Estimates for ideal, clean interfaces

compound, functional, remark, work of separation [J/m²]
orthorhombic ZrTe5(021) on AlB2-type YSi2(10-11), ML-predicted r2SCAN+rVV10, -, 0.8
cubic Co2MnSi(111) on cubic ZnSe(111)A, ML-predicted r2SCAN+rVV10, this method failed a lab check: work of separation, 1.99
orthorhombic Ta3S2(010) on cubic Xe(111), ML-predicted r2SCAN+rVV10, this method failed a lab check: work of separation, 0.17
rock-salt NdTe(100) on orthorhombic TiSi(210), ML-predicted r2SCAN+rVV10, -, 1.3
Re(0001)/MnP-type NiGe(210), ML-predicted r2SCAN+rVV10, "this method has passed no lab check, and failed one on pairs that react", 3.21
rock-salt HgPo(100) on L12 ScRh3(100), ML-predicted r2SCAN+rVV10, -, 2.81
P42/mnm IrO2(100) on P63/mmc BN(0001), ML-predicted r2SCAN+rVV10, this method failed a lab check: work of separation, 0.41
tetragonal Sr4P2O(101) on trigonal CaZn2As2(0001), ML-predicted r2SCAN+rVV10, -, 1.09
Pnma CaZrO3(001) on P21/m TiS3(10-1), ML-predicted r2SCAN+rVV10, -, 0.76
orthorhombic Pt2Ge3(201) on SiO2(001) [I-42d], ML-predicted r2SCAN+rVV10, this method failed a lab check: work of separation, 1.53
rhombohedral Pt3Te4(0001) on cubic Rb2S(111), ML-predicted r2SCAN+rVV10, this method failed a lab check: work of separation, 0.27
CsCl-type SmRh(110) on cubic V3Ge(110), ML-predicted r2SCAN+rVV10, -, 3.87
cubic Fe3O4(100) on orthorhombic PdSi(101), ML-predicted r2SCAN+rVV10, -, 1.67
Fm-3m Al(111) on I4/mmm Hf3Te2(001), ML-predicted r2SCAN+rVV10, -, 0.42
P63/mmc Pt2Si3(0001) on R-3m YOF(01-12), ML-predicted r2SCAN+rVV10, this method failed a lab check: work of separation, 1.74
P63/mmc MoS2(0001) on P63/mmc AgCoO2(0001), ML-predicted r2SCAN+rVV10, -, 1.09